sodium metaaluminate (R-3m); ML-HSE06 hybrid DFT; sub-bandgap reflectance 0.0637
As3 Dy2 S9 Sb3 Se9 (Cmm2); ML-HSE06 hybrid DFT; sub-bandgap reflectance 0.195